Surrogate-model predictions for known or invented materials (not simulated directly).

At the ML-HSE06 + SOC level, an In₀.₈₁₂₅Ga₀.₁₈₇₅As₀.₆₂₅Sb₀.₃₇₅/InAs heterostructure on InP(001) shows an estimated band gap of the second layer of 0.340 eV.
At the ML-r2SCAN level, IrNiV4Ga2 in P4/mmm shows a total magnetic moment per atom of 0.001 μ_B/atom.